In place of calculations or measurements, all entries below give a machine-learned model's estimate of what the named method would yield. Some random noise has been added.

The estimated r²SCAN prediction for the interface segregation energy (lowest-energy interface site minus semiconductor bulk site) of Sb at a site normally held by Si sitting between the Re film and the Si(111) surface (remark: an idealized interface) is about -0.3 eV.
If estimated r²SCAN is used for the Co interstitial at the boundary between Si(001) and a film of TiAl2 (remark: an idealized interface), the resulting segregation energy (best interface site versus semiconductor bulk, negative values favour pile-up) is about -1.8 eV.
Our estimated r²SCAN estimate of the interfacial dopant segregation energy for the ScGe/Si(110) interface with the F interstitial (remark: an idealized interface) is about -2.3 eV.
The estimated r²SCAN number for the dopant segregation energy (best interface site relative to the semiconductor interior, negative if the interface is preferred) of the H_i defect at the interface that Si(111) forms with BaGe (relaxed from COD 2311050) (remark: an idealized interface) is -1.3 eV.
The estimated r²SCAN interfacial segregation energy (energy at the preferred interface site, taking the semiconductor interior as zero) for the Ta5Sb4/Ge(111) interface with Ti at an interstitial site (remark: an idealized interface) is about -3.03 eV.
Using estimated r²SCAN, we find that the bulk-to-interface transfer energy (dopant energy at the best interface site minus that in the semiconductor) for substitutional C on the Si site at the Si(001) face beneath a layer of La (remark: an idealized interface) is -1.0 eV.
If estimated r²SCAN is used for Bi at a site normally held by Si at the plane of contact between Hf4CuSi4 and SiGe(110) (remark: an idealized interface), the resulting dopant segregation energy (best interface site relative to the semiconductor interior, negative if the interface is preferred) is -1.7 eV.
Within estimated r²SCAN, the interfacial dopant segregation energy for an interstitial H atom at the VCoSi/Si(111) interface (remark: an idealized interface) comes to about -1.4 eV.
Here the segregation energy per dopant atom for the Na_i defect at an interface site in the Ti5Sn3/Si(001) stack (remark: an idealized interface) is given by estimated r²SCAN as -1.1 eV.
For the interface segregation energy for the S_i defect in the interfacial region of V3Rh/Ge(111) (remark: an idealized interface), the estimated r²SCAN value is about -2.84 eV.
The value we adopt for the estimated r²SCAN segregation energy (best interface site versus semiconductor bulk, negative values favour pile-up) of substitutional Mg on the Si site at the boundary between Si(111) and a film of CrGe (FeSi type) (remark: an idealized interface) is -3.2 eV.
